According to ML-r2SCAN+rVV10, monolayer BiOCl on Zn(10-10) has an unrelaxed work of adhesion of 0.27 J m-2.
At the ML-r2SCAN meta-GGA level, the (001) surface of Tm2GaGe [P21/m] shows an energy of adsorption of CO (r²SCAN meta-GGA) of -1.55 eV.